Surrogate-model predictions

| Crystal | Space group | Case | Method | Remark | Result |
|---|---|---|---|---|---|
| zinc-blende GaAs | F-43m | Li on the Ga site paired with a N atom at an interstitial site | surrogate HSE06 | - | binding energy (positive if they attract) (Li_Ga(-2) + N_i(0) → Li_Ga–N_i(-2)) 0.51 eV |
| InGaZnO4 | P2/m | nearest-neighbour configuration of S on the O sublattice and an extra O atom between lattice sites, an ordered alloy | ML-estimated HSE06 | - | Fermi-level-dependent binding energy at mid-gap 0.65 eV |
| HfZrO4 | Pc | Be on Zr's site next to Sb on Hf's site, an ordered alloy | ML-HSE06 | shallow levels aren't counted | transition level above valence band (-1/-3) 4.18 eV |
| hexagonal La2O3 | - | 1NN complex of Ge on the La sublattice with the In-on-La substitution | ML-predicted HSE06 | shallow levels aren't counted | distance of the +2/+1 level below the conduction band 4.95 eV |
| polar orthorhombic HfO2 | - | Na on Hf's site next to Sr on Hf's site | surrogate HSE06 | - | binding energy (positive if they attract) (between neutral defects) 1.28 eV |
| diamond (C) | - | complex of an extra H atom between lattice sites and the Te_C substitutional defect at nearest-neighbour separation | ML-estimated HSE06 | - | binding energy for Te_C(+1) + H_i(0) → Te_C–H_i(+1) 2.82 eV |
| α-quartz SiO2 | - | Te in place of one O atom beside C replacing an O atom | surrogate HSE06 | - | fixed-charge binding energy (q = +1) 2.78 eV |
| 3C-SiC | - | nearest-neighbor pair of a silicon vacancy and silver replacing a silicon atom | ML-estimated HSE06 | - | binding energy (positive if they attract) (Fermi level at the conduction band's bottom) 0 eV |
| wurtzite AlN | P63mc | first-neighbour pair formed by a vacancy left by a missing Al atom and Mn on the Al sublattice | surrogate HSE06 | - | binding energy for E_F pinned at mid-gap 0.23 eV |
| monoclinic ZrO2 | P21/c | S replacing an O atom paired with substitutional Si on the Zr sublattice | ML-HSE06 | - | binding energy for S_O(0) + Si_Zr(0) → S_O–Si_Zr(0) 1.62 eV |
| GeO2 | P42/mnm | tungsten migration by the interstitial mechanism, rutile, charge +4 | ML-r2SCAN | - | kinetic barrier to long-range diffusion 2.34 eV |
| anatase TiO2 | - | nearest-neighbour pair of substitutional Sb on the Ti site and one Lu atom in place of a host Ti atom | ML-estimated HSE06 | - | binding energy associated with Lu_Ti(-1) + Sb_Ti(+1) → Lu_Ti–Sb_Ti(0) 0.05 eV |
| HfSiO4 | I41/amd | one Ti atom in place of a host Si atom with Mg substituting for Hf as its nearest neighbour | surrogate HSE06 | shallow levels aren't counted | E(+1/0) − E_VBM 0.36 eV |
| β-Si3N4 | - | I substituting for N paired with P in place of one Si atom | ML-estimated HSE06 | shallow levels aren't counted | transition level below conduction band (+3/+1) 3.98 eV |
| diamond-cubic Ge | Fd-3m | Sb on Ge's site next to interstitial Cr | ML-estimated HSE06 | - | charge-neutral pair binding energy 0.15 eV |
| ZrSiO4 | - | diffusing N interstitials in the -1 charge state, zircon-type | ML-estimated HSE06 | - | diffusion barrier 1.4 eV |